Machine-learning estimates for materials that may not exist (not simulated directly):

Crystal & Symmetry & Theory & Remark & Result \\
\hline
silver(001)–sodium chloride (110) (rock salt structure) interface & - & ML-r2SCAN+rVV10 with HSE06 band edges & - & electron barrier height 2.6 eV \\
LiMnO2 & C2/m & ML-r2SCAN+U & without LO-TO splitting & highest optical phonon frequency at Γ 620 1/cm \\
BCrMnW & Cmc21 & ML-r²SCAN & - & bulk modulus B 257 GPa \\
N23Zr22 & Cmmm & ML-r²SCAN & - & predicted VBM–CBM gap 0.0 eV \\
melt-quenched amorphous S-P-Te (25 at.% P and 11 at.% Te, balance S) & - & ML-r2SCAN with HSE06's shift & a learned potential made the glass; this method failed a lab check & predicted optical band gap (Tauc) 1.8 eV \\
CdCu3HgPt3 & P4/mmm & ML-r²SCAN & - & intrinsic resistivity at 300 K 5 micro-ohm cm \\
ZrRu2/InGaP2(001) & - & ML-r²SCAN & - & specific interfacial energy -0.2 J/m2 \\
BiSc0.5Lu0.5O3/K0.5Ag0.5TaO3 on SrZrO3(001) & - & an ML model of a dielectric-dependent hybrid+SOC & this method failed a lab check & conduction-band edge of K0.5Ag0.5TaO3 above that of BiSc0.5Lu0.5O3 -0.5 eV \\
AlLa2MgN & P4/mmm & ML-r²SCAN & - & bulk modulus B 72 GPa \\
La2Sn5 on 4H-SiC(000-1) & - & ML-r²SCAN & - & specific interfacial energy 1.5 J/m2 \\
Nb3Te/CdZnTe2(001) & - & ML-r²SCAN & - & specific interfacial energy 0.7 J/m2 \\
Ba2Ni2Ga2TiTeO12 & R-3m & ML-DD-r2SCANH with spin-orbit coupling & - & predicted VBM–CBM gap 4.6 eV \\